Estimates, from a fitted model

For each compound: ML-estimated static permittivity; ML-estimated coefficient of thermal conductivity [W/(m K)]; ML-estimated fundamental gap [eV]
La2MgGeO6 is 22.4, 4.8, 5.02
LaBi2BrO4 is 25.7, 1.5, 2.22
Fe2GeS4 (iron thiogermanate) is 14.1, 2.1, 1.01
Bi5O10Cl is 36.1, 0.8, 3.04
AlScSe3 is 12.2, 2.3, 2.07
ReSO is 17.4, 19, 1.26
Ba2NdTaO6 is 38.9, 2.0, 4.36
HTa0.5Nb0.5O3 is 41.1, 2.8, 3.60
BaYAlO4 is 14.9, 2.2, 6.01
Ca4O10P3Pr is 10.8, 1.9, 5.69
Ba2.45Sr0.25Y1.2IrO7.35 is 20.4, 3.1, 1.26
YIrO3 is 12.6, 6.7, 1.85
Li9DySb4 is 16.2, 1.9, 0.69
Ca2NiGe2O7 (P-421m) is 13.0, 2.6, 4.09
Ti0.25Zr0.25Hf0.25Sn0.245Ge0.005O2 is 26.8, 2.8, 3.66
Ca3CeNb3O12 (R-3) is 28.0, 1.8, 3.45
Sr3Au4O9 is 9.6, 3.5, 2.17
Ca2.95Dy1.05Bi3 is 21.8, 1.3, 0.25
Sr2Ca(BO2)6 (R-3c) is 6.9, 3.3, 6.77
Ba2PdSn2O8 is 12.7, 2.4, 2.32
NdTe2BrO5 (P-1) is 13.8, 1.1, 3.60
RbAsO3 is 6.6, 2.2, 4.91
Fe0.6Mg0.4Sb2O4 is 12.7, 1.9, 2.04
Ba3La0.99Nb3O12Y0.01 is 49.5, 1.1, 4.08
Mn2PI4Br3 is 7.4, 0.8, 2.82
YErV2O8 is 11.0, 6.9, 3.64
Sm2CdCoO5 is 19.7, 2.1, 2.37
Hf0.82Y0.18O1.943 is 20.1, 2.2, 5.48
ZnSb6Te10 is 140, 0.8, 0.41
SrSnTeO6 is 9.2, 6.0, 3.88
Yb2Sr6Si4O17 is 12.5, 3.4, 4.07
BaZrGe3O8.97Se0.03 is 9.7, 2.2, 5.04